| compound | method | remark | electron barrier from the first layer into the second [eV] |
|---|---|---|---|
| Al0.0625In0.9375As/Ga0.9375In0.0625As interface grown on GaAs(110) | ML-HSE06 with spin–orbit coupling | this method failed a lab check | 0.41 |
| GaAs/In0.5Ga0.5As0.75Sb0.25 on InP(001) | ML-HSE06 with spin–orbit coupling | this method failed a lab check | -0.13 |